Estimates for ideal, clean interfaces

According to surrogate r2SCAN+rVV10, Mg$_{2}$SiO$_{4}$ (100) [Pnma] on a La$_{2}$O$_{3}$ (01$\bar{1}$1) [P$\bar{3}$m1] substrate has a work of separation (WoS) of 1.18 J m-2. According to surrogate r2SCAN+rVV10, Y$_{2}$BiO$_{2}$ (001) [I4/mmm] on a CaTe (100) [Fm$\bar{3}$m] substrate (remark: this method failed a lab check: work of separation) has a work of separation (WoS) of 0.82 J m-2. According to surrogate r2SCAN+rVV10, Fm-3m ThN(110) on I4/mmm BaO2(001) (remark: this method failed a lab check: work of separation) has a work of separation (WoS) of 5.26 J m-2. At the surrogate r2SCAN+rVV10 level, Ir(111) on TiAl-ended Ti3AlC(001) (antiperovskite structure) (remark: this method has passed no lab check, and failed one on pairs that react) shows an interfacial cleavage energy of 4.76 J m-2. At the surrogate r2SCAN+rVV10 level, Sn (101) [I4$_{1}$/amd] on a NdAlO$_{3}$ (0001) [R$\bar{3}$c] substrate (remark: this method failed a lab check: work of separation) shows a work of separation (WoS) of 0.68 J m-2. At the surrogate r2SCAN+rVV10 level, HgIn (11$\bar{2}$0) [R$\bar{3}$m] on a Ti$_{2}$InN (0001) [P6$_{3}$/mmc] substrate shows a work of separation (WoS) of 2.95 J m-2. At the surrogate r2SCAN+rVV10 level, Fm-3m Cu(111) on F-43m NdPdBi(110) (remark: this method failed a lab check: work of separation) shows a work of separation (WoS) of 2.08 J m-2. At the surrogate r2SCAN+rVV10 level, Pm-3m Ba3SnO(100) on Pnma LaGaO3(100) (remark: this method failed a lab check: work of separation) shows a work of separation (WoS) of 1.41 J m-2.